These calculated values have been blurred a little, so none is exact

We ran approximate HSE06 on the 1NN complex of a single Zr atom replacing Hf with one C atom in place of a host O atom in monoclinic HfO2 (remark: C_O–Zr_Hf(+6) has rearranged away from the named sites; C_O–Zr_Hf(+6) may not be converged) and found that its transition level for +6/+4 relative to the VBM is 1.82 eV.